Surrogate-model predictions

At the ML-predicted r2SCAN+rVV10 level, the SrAg5(0001)/ε-GaSe(0001) interface (remark: this method failed a lab check: work of separation) shows a W_sep of 0.57 J/m².
At the ML-predicted r2SCAN+rVV10 level, Fm-3m K2Se(111) on Pnma CaSc2O4(100) shows a W_sep of 0.78 J/m².
According to ML-predicted r2SCAN+rVV10, a film of Rh(111) on CaMoO4(112) (remark: this method failed a lab check: a work of adhesion's change between two substrates) has a W_sep of 0.81 J/m².
At the ML-predicted r2SCAN+rVV10 level, the Mg(0001)/SrMg2Sb2(10-11) interface (remark: this method failed a lab check: work of separation) shows a W_sep of 0.57 J/m².
According to ML-predicted r2SCAN+rVV10, the Sc5Ge3(10-10)/Cr5B3(101) interface has a W_sep of 4.04 J/m².
According to ML-predicted r2SCAN+rVV10, the AlGaN2(100) [wurtzite (11-20)]/NdGaO3(100) interface has a W_sep of 2.4 J/m².
At the ML-predicted r2SCAN+rVV10 level, the Fe(110)/NdOCl(001) interface (remark: this method failed a lab check: work of separation) shows a W_sep of 0.64 J/m².
At the ML-predicted r2SCAN+rVV10 level, Cu(001) on PbWO4(101) (scheelite structure) (remark: this method failed a lab check: a work of adhesion's change between two substrates) shows a W_sep of 0.72 J/m².
According to ML-predicted r2SCAN+rVV10, the Li(110)/SrAg5(11-21) interface has a W_sep of 1.47 J/m².
According to ML-predicted r2SCAN+rVV10, the TiN(100)/Sr2NI(11-20) interface (remark: this method failed a lab check: work of separation) has a W_sep of 0.57 J/m².
At the ML-predicted r2SCAN+rVV10 level, the Ta4AlC3(0001)/Mg3Sb2(0001) interface (remark: this method failed a lab check: work of separation) shows a W_sep of 2.22 J/m².
At the ML-predicted r2SCAN+rVV10 level, the Co2FeAl(100)/Cr(110) interface shows a W_sep of 4.48 J/m².